formula, theory, remark, Vt shift [V]
"SiO2/HfO2 (amorphous, oxide dipole layer with Eu/La = 50/50, Eu + La dose: 3.6×10¹⁴ atoms/cm²)", ML-DFT (r2SCAN), a learned potential made the glass; this method failed a lab check; the HfO2 is largely crystalline, -0.55